Calculated results with some random noise added

{"formula": "hexagonal BN", "case": "one Si atom in place of a host B atom adjacent to substitutional Si on the B site", "xc": "approximate HSE06", "remark": "Si_B–Si_B(-2) has rearranged away from the named sites", "transition level above valence band (0/-2) [eV]": 4.9}
{"formula": "monoclinic HfO2", "sg": "P21/c", "case": "Sc occupying one Hf site with one Ca atom in place of a host Hf atom as its nearest neighbour", "xc": "approximate HSE06", "remark": "the host may rearrange around Ca_Hf–Sc_Hf(0); the host may rearrange around Ca_Hf(0); the host may rearrange around Sc_Hf(+1)", "binding energy with the Fermi level at the host's own trapped hole's level [eV]": 0.54}
{"formula": "α-Al2O3", "sg": "R-3c", "case": "nearest-neighbour pair of Zn substituting for Al and the Zn_Al substitutional defect", "xc": "approximate HSE06", "ε(+2/+1) above the valence band maximum [eV]": 0.39}
{"formula": "rutile SnO2", "case": "nearest-neighbour pair of Nb on the Sn sublattice and an empty O lattice site", "xc": "approximate HSE06", "binding energy (positive if they attract) (Nb_Sn(+1) + v_O(0) → Nb_Sn–v_O(+1)) [eV]": -0.5}
{"formula": "InGaAs2", "case": "+2 state of the interstitial Hf atom, ordered zinc-blende", "xc": "approximate HSE06", "hopping barrier for long-range diffusion (within the (0 0 1) plane) [eV]": 1.17}
{"formula": "germanium", "case": "complex of the H_i defect and Al substituting for Ge at nearest-neighbour separation", "xc": "approximate HSE06", "neutral complex dissociation energy [eV]": 1.5}
{"formula": "Hf0.5Zr0.5O2 in hafnia's polar orthorhombic form, with Hf and Zr in alternate (001) planes", "case": "first-neighbour pair formed by substitutional Al on the Zr site and the Mg_Hf substitutional defect", "xc": "approximate HSE06", "remark": "the host may rearrange around Al_Zr–Mg_Hf(-1); Al_Zr–Mg_Hf can rearrange into a lower defect", "transition level for -1/-3 relative to the VBM [eV]": 1.46}
{"formula": "wurtzite AlN", "case": "Si on Al's site next to Zr on Al's site", "xc": "approximate HSE06", "remark": "the host may rearrange around Si_Al–Zr_Al(-1); the host may rearrange around Si_Al–Zr_Al(-2)", "-1/-2 charge-state transition energy above the VBM [eV]": 5.54}
{"formula": "alpha-quartz SiO2", "sg": "P3221", "case": "substitutional C on the O site directly beside a single F interstitial", "xc": "approximate HSE06", "remark": "C_O–F_i can rearrange into a lower defect; F_i can rearrange into a lower defect", "binding energy (positive if they attract) (C_O(+2) + F_i(-1) → C_O–F_i(+1)) [eV]": 5.28}
{"formula": "Si2N2O", "sg": "Cmc21", "case": "P on the Si site paired with P replacing a Si atom", "xc": "approximate HSE06", "remark": "some electrons of P_Si–P_Si(-4) may be the host's own; P_Si–P_Si(-4) may not be converged; some electrons of P_Si(-3) may be the host's own", "binding energy of the -4 complex [eV]": -0.51}
{"formula": "monoclinic Ga2O3", "case": "C_O-In_Ga pair", "xc": "approximate HSE06", "remark": "the host may rearrange around C_O–In_Ga(+2)", "energy of the +3/+2 transition above the valence band top [eV]": 2.77}
{"formula": "TiO2", "case": "Cu interstitial in the +2 charge state, rutile, unpaired electrons: 1", "xc": "approximate HSE06", "rate-limiting migration barrier (along [0 0 1]) [eV]": 0.08}
{"formula": "zinc-blende GaAs", "case": "Ni on interstitial sites with charge 0", "xc": "approximate HSE06", "migration energy (in all three dimensions) [eV]": 0.74}
{"formula": "GaSb", "sg": "F-43m", "case": "diffusing K interstitials in charge state +1, zinc-blende", "xc": "approximate HSE06", "migration barrier (in all three dimensions) [eV]": 1.11}
{"formula": "hafnon (HfSiO4)", "case": "N on the O site beside a F_O substitution", "xc": "approximate HSE06", "remark": "F_O–N_O(+5) may not be converged; the host may rearrange around F_O–N_O(+5)", "complex binding energy for total charge +5 [eV]": -1.38}
{"formula": "zinc-blende ZnSe", "sg": "F-43m", "case": "1NN complex of Cl at a site normally held by Se with substitutional Cl on the Se site", "xc": "approximate HSE06", "binding energy evaluated at mid-gap [eV]": -0.34}
{"formula": "zinc-blende InP", "case": "P on In's site next to Sn on In's site", "xc": "approximate HSE06", "binding energy of the pair in charge state +2 [eV]": 0.09}
{"formula": "zinc-blende GaP", "case": "Mg-on-Ga substitution as a nearest neighbour of one Zn atom in place of a host Ga atom", "xc": "approximate HSE06", "complex binding energy for total charge -1 [eV]": 0.15}
{"formula": "Ti", "sg": "P63/mmc", "case": "H in interstitial configuration, hcp", "xc": "approximate r2SCAN", "hopping barrier for long-range diffusion (in all three dimensions) [eV]": 0.65}
{"formula": "α-CaF2", "case": "substitutional Na on the Ca site paired with the O_F substitutional defect at nearest-neighbour distance", "xc": "approximate HSE06", "remark": "the host may rearrange around Na_Ca–O_F(0)", "ε(0/-1) referenced to the valence band edge [eV]": 3.14}
{"formula": "zinc-blende BAs", "case": "Zn_i^+2", "xc": "approximate r2SCAN", "energy barrier for diffusion (excluding formation) (in all three dimensions) [eV]": 1.7}
{"formula": "3C-SiC", "case": "C at a site normally held by Si as a nearest neighbour of the C_Si substitutional defect", "xc": "approximate HSE06", "energy of the +2/+1 transition above the valence band top [eV]": 0.87}
{"formula": "cuprite Cu2O", "case": "substitutional Cl on the O site and Zn substituting for Cu side by side", "xc": "approximate HSE06", "transition level above valence band (+1/0) [eV]": 0.51}
{"formula": "zinc-blende AlAs", "sg": "F-43m", "case": "carbon in place of one arsenic atom next to oxygen substituting for arsenic", "xc": "approximate HSE06", "ε(0/-2) measured down from the conduction band edge [eV]": 0.09}